Estimated by a model fitted to DFT

* wurtzite ZnO, Mn-on-Zn substitution and In on the Zn sublattice side by side: ML-predicted HSE06 (remark: shallow levels aren't counted) (+2/+1) level measured from the valence band maximum 0.47 eV
* Hf0.5Zr0.5O2 in hafnia's polar orthorhombic form, with Hf and Zr in alternate (001) planes, C_Hf-Zn_Hf pair: ML-HSE06 (remark: shallow levels aren't counted) transition level above valence band (+2/+1) 0.91 eV
* 3C-SiC, V_Si-K_i pair: estimated HSE06 (remark: shallow levels aren't counted) (+1/0) level measured from the valence band maximum 0.44 eV
* β-Ga2O3, nearest-neighbor pair of a Li interstitial and a W atom occupying a Ga site: surrogate HSE06 (remark: shallow levels aren't counted) position of the +3/+2 level above the VBM 2.05 eV